Surrogate-model predictions

| Compound | Space group | Case | Method | Remark | Result |
|---|---|---|---|---|---|
| quartz (silica) | P3₂21, No. 154 | P on the O site neighboring P on the Si site | ML-predicted HSE06 | - | pair binding energy for P_O• + P_Si• ⇌ (P_O-P_Si)•• (positive means attraction) -0.23 eV |
| ZrO2 | P42/nmc | Mn migration by the interstitial mechanism, tetragonal, charge +1 | surrogate r2SCAN | - | migration barrier 1.98 eV |
| cubic scandium oxide | Ia-3, No. 206 | La on the Sc site neighboring an interstitial Ni atom | estimated HSE06 | shallow levels aren't counted | (3+/2+) charge transition level above the VBM 0.73 eV |
| 4H-silicon carbide | P6₃mc, No. 186 | interstitial Fe atom neighboring an interstitial N atom | surrogate HSE06 | shallow levels aren't counted | (+/0) charge transition level above the VBM 1.74 eV |
| cuprite (cuprous oxide) | - | Li on the Cu site neighboring a Cu vacancy | estimated HSE06 | - | pair binding energy for Fermi energy at the valence band edge (positive means attraction) 0.19 eV |
| β-gallium oxide | - | As on the Ga site neighboring an interstitial Co atom | ML-HSE06 | - | pair binding energy for As_Ga× + Coᵢ• ⇌ (As_Ga-Coᵢ)• (positive means attraction) 0.27 eV |
| zinc telluride | - | Hf on the Zn site neighboring Sc on the Zn site | surrogate HSE06 | - | pair binding energy for Hf_Zn× + Sc_Zn• ⇌ (Hf_Zn-Sc_Zn)• (positive means attraction) 0.22 eV |
| monoclinic hafnium oxide | P2₁/c, No. 14 | vacancy-mediated N diffusion on the O sublattice, triply positive | ML-predicted r2SCAN | - | migration barrier 1.95 eV |